Estimates, from a fitted model

Columns: ML-estimated thermal conductivity [W/(m K)]; ML-estimated bulk modulus K [GPa]; ML-estimated shear modulus [GPa]; ML-estimated volume per atom [Å³]; ML-estimated highest phonon frequency [THz]
Hf₃Ni₃Sb₃.₈₅Ge₀.₁₅ = 2.82, 130, 66, 18.4, 8.0
GaCo₃Sb (No. 194) = 13.2, 160, 68, 13.6, 8.9
ScI2 = 1.59, 21, 12.0, 34, 6.9
Sc0.9Al0.1VO4 = 5.4, 160, 48.0, 12.0, 28
As₀.₂₃₇₆Cu₀.₆₄₂₄Ag₀.₁InTe₂ = 1.34, 38, 17.5, 30, 6.1
Tl₅Ga₂PSe₇ = 0.314, 24, 8.8, 28, 11
MgAsTe₃ = 0.99, 30, 16.3, 30, 8.3
Mg2Co3Sb (R-3m) = 16.9, 110, 59, 14.7, 10